Machine-learning estimates, not calculations

## YOF (space group R-3m), Sn migration by the interstitial mechanism, rhombohedral, charge +4
ML-r²SCAN results
migration barrier: 2.7 eV

## zinc-blende ZnS, vacancy-mediated As diffusion on the S sublattice, charge state +3
ML-estimated r²SCAN results
migration barrier: 1.76 eV

## zinc-blende GaP, Sb hopping between interstitial positions, charge state +3
ML-r²SCAN results
migration barrier: 1.58 eV

## 3C-SiC, vacancy-mediated Y diffusion on the Si sublattice, charge state +3
surrogate r²SCAN results
migration barrier: 5.6 eV